Pb3In4O12 (space group P-1) | ML-DFT-r2SCAN | static dielectric constant κ: 20
RaCaS2 (space group R-3m) | ML-r2SCAN and r2SCAN+rVV10 | static dielectric constant κ: 13
TlAgO(SeO4) (space group C2/c) | ML-DFT-r2SCAN | static dielectric constant κ: 12
TaVO4 (space group I41/a) | ML-DFT-HSE06 | static dielectric constant κ: 34
Ho3GaO6 (space group Cmc21) | ML-r2SCANh | static dielectric constant κ: 13
Mg2CdS3 (space group Cmc21) | ML-r2SCAN+rVV10 | static dielectric constant κ: 7
H3Sb (space group Fm-3m) | ML-DFT-r2SCAN | static dielectric constant κ: 29
Cd2SiTe2Se2 (space group C2) | ML-r2SCAN and r2SCAN+rVV10 | static dielectric constant κ: 11
CaBSbO5 (space group P3121) | ML-DFT-r2SCAN | static dielectric constant κ: 11
Ca2CdZnS4 (space group I-42m) | ML-DFT-r2SCAN | static dielectric constant κ: 8
Cr2SbCoO6 (space group P-1) | ML-r2SCAN+U and HSE06 | static dielectric constant κ: 12
Rb4O3 (space group P21/m) | ML-r2SCAN and r2SCAN+rVV10 | static dielectric constant κ: 9